Properties predicted by machine learning for possibly hypothetical materials (not calculations).

crystal; symmetry; case; method; remark; result
Sr2YMnS5; Cmc2_1; -; ML-r²SCAN; -; valence-band hole effective mass 3.7 m0
Al2O3 with a crystalline Nb3WC4 metal gate, with 2 interfacial O atoms per nm²; -; -; ML-r²SCAN; "a learned potential made the glass; this method failed a lab check"; eWF 5.12 eV
As7Cl3; P-3; -; ML-HSE06; -; estimated energy band gap 1.73 eV
La5AlBC4; Cmmm; Al_La–La_Al double antisite, charge: 0; ML-r²SCAN; -; formation energy of a pair of neighbouring anti-site defects 3.37 eV
Pm-3m PrMg(100) on F-43m AgI(111)B; -; -; ML-r2SCAN+rVV10; this method failed a lab check; ideal work of separation 2.07 J/m2
hexagonal MoC (10-10) grown on hexagonal AlN (10-10); -; -; ML-r2SCAN+rVV10; this method failed a lab check; ideal work of separation 2.26 J/m2
cubic Cu3TaSe4 (100)/cubic Rb2Se (110) heterointerface; -; -; ML-r2SCAN+rVV10 with HSE06 band edges; -; valence band offset ΔEv (positive if lower in Rb2Se) -0.46 eV
orthorhombic RuP2 (101) grown on antiperovskite Na3OCl (100); -; -; ML-r2SCAN+rVV10; this method failed a lab check; ideal work of separation 1.58 J/m2
(01-15)-oriented NaCu3Te2 surface; R-3m; -; ML-r²SCAN; -; IP 4.18 eV
(001)-oriented ZnCa3O6 surface; Cmmm; from the bulk band edges; ML-r²SCAN; -; IP 4.71 eV
fcc Pb (111) on a NaAlTe2 (110) [I-42d] substrate; -; -; ML-r2SCAN+rVV10 with HSE06 band edges; this method failed a lab check; ΦBn 1.41 eV
Sr3Rh2Ag4; C2/m; -; ML-HSE06; -; estimated energy band gap 0.00 eV